Surrogate-model predictions

Calculations on cubic zinc selenide (111)B covered by trigonal praseodymium oxysulfide (0001) with estimated r2SCAN+rVV10 yield a work of separation of 0.9 J/m².